Machine-learning estimates, not calculations

Zr-terminated ZrB₂(0001)/CuZn(110) interface
functional: ML-predicted r2SCAN+rVV10
remark: this method has passed no lab check, and failed one on pairs that react
work of separation: 3.7 J/m²

Ti₅Se₄(100) (I4/m) grown on HgIn(10-14) (R-3m)
functional: ML-predicted r2SCAN+rVV10
work of separation: 1.06 J/m²